Surrogate-model predictions

formula	space group	case	theory	result
alpha-quartz SiO2	P3221	first-neighbour pair formed by a single Li atom replacing Si and a single Ga atom replacing Si	estimated HSE06	charge-conserving binding energy for Ga_Si(-1) + Li_Si(-2) → Ga_Si–Li_Si(-3) -1.11 eV
zinc-blende GaP	-	Ba atom occupying a Ga site paired with a La atom occupying a Ga site	surrogate HSE06	binding energy (positive if they attract) (Ba_Ga(+1) + La_Ga(0) → Ba_Ga–La_Ga(+1)) 0.31 eV
silicon	-	1NN complex of the Si vacancy with the Ge-on-Si substitution	surrogate HSE06	complex binding energy with E_F at mid-gap 0.43 eV
ferroelectric orthorhombic HfO2	-	complex of Y at a site normally held by Hf and an extra Li atom between lattice sites at nearest-neighbour separation	ML-predicted HSE06	binding energy evaluated at the conduction band's bottom 0.08 eV
CuAu-I ordered InGaAs2	-	Be_In-La_In pair, an ordered alloy	surrogate HSE06	binding energy (positive if they attract) (Fermi level at the valence band's top) 0.17 eV
monoclinic ZrO2	P21/c	Cl replacing an O atom paired with substitutional Te on the O sublattice	ML-HSE06	binding energy (positive if they attract) (between neutral defects) 0.63 eV
α-Al2O3	-	P-on-O substitution adjacent to P occupying one O site	ML-HSE06	pair binding energy at total charge 0 2.22 eV
zinc-blende GaAs	-	Cl interstitial next to interstitial Cl	surrogate HSE06	binding energy (positive if they attract) (Cl_i(-1) + Cl_i(-1) → Cl_i–Cl_i(-2)) 0.24 eV